Estimates for ideal, clean interfaces

formula; functional; remark; separation work [J m⁻²]
BN(110) (F-43m)/BaO2H2(001) (P2_1/c) junction; estimated r2SCAN+rVV10; -; 0.48
Ta2C(0001) (P-3m1)/ZnCN2(110) (I-42d) junction; estimated r2SCAN+rVV10; this method failed a lab check: work of separation; 1.85
KErTe2(10-11) (R-3m)/AlO2H(100) (Pnma) junction; estimated r2SCAN+rVV10; -; 0.35
Pd13Te3(111) (Fd-3m)/LaRu2(111) (Fd-3m) junction; estimated r2SCAN+rVV10; -; 3.71
MgNb2O6(100) (Pbcn)/SrCO3(001) (Pnma) junction; estimated r2SCAN+rVV10; -; 1.79
P-31c Ti6O(0001) on Pm-3m TiRu(110); estimated r2SCAN+rVV10; -; 4.83
W5Si3(101) (I4/mcm)/YRh2(111) (Fd-3m) junction; estimated r2SCAN+rVV10; -; 4.02
Im-3m Ir3Ge7(110) on Fm-3m YPo(100); estimated r2SCAN+rVV10; -; 1.74
C2/c Lu2SiO5(10-1) on Fm-3m NaBr(110); estimated r2SCAN+rVV10; -; 0.55
SrBi2O4(100) (C2/m)/CsPbBr3(110) (Pm-3m) junction; estimated r2SCAN+rVV10; -; 0.22
NiGe(001) (Pnma)/NiMnSb(110) (F-43m) junction; estimated r2SCAN+rVV10; -; 2.19
HoTl(100) (Pm-3m)/Co2B(211) (I4/mcm) junction; estimated r2SCAN+rVV10; -; 3.89
Ru2Si(001) (Pnma)/Pd7Se4(110) (P2_12_12) junction; estimated r2SCAN+rVV10; -; 3.04
Cu(100) (Fm-3m)/Bi2Ir2O7(111) (Fd-3m) junction; estimated r2SCAN+rVV10; -; 2
SrHg(100) (Pm-3m)/NiAl(110) (Pm-3m) junction; estimated r2SCAN+rVV10; -; 1.9
LiGa(110) (Fd-3m)/LuPO4(100) (I4_1/amd) junction; estimated r2SCAN+rVV10; this method failed a lab check: work of separation; 1.04
CuAlS2(110) (I-42d)/MoTe2(0001) (P6_3/mmc) junction; estimated r2SCAN+rVV10; -; 0.26
NbRuSb(110) (F-43m)/InAs(110) (F-43m) junction; estimated r2SCAN+rVV10; -; 2.09
Li(100) (Im-3m)/Ta2Ni(101) (I4/mcm) junction; estimated r2SCAN+rVV10; -; 2.63
NbSb2(10-1) (C2/m)/SrPd2(111) (Fd-3m) junction; estimated r2SCAN+rVV10; -; 1.83
Cu2SnTe3(101) (Imm2)/CaZnF4(112) (I4_1/a) junction; estimated r2SCAN+rVV10; this method failed a lab check: work of separation; 0.42
Mo3Te4(01-12) (R-3)/K2SnCl6(110) (Fm-3m) junction; estimated r2SCAN+rVV10; this method failed a lab check: work of separation; 0.43
Pm-3m TmIn3(110) on Fm-3m ZrB12(110); estimated r2SCAN+rVV10; -; 2.59
CaAg(111) (Cmcm)/Cr5B3(112) (I4/mcm) junction; estimated r2SCAN+rVV10; -; 2.55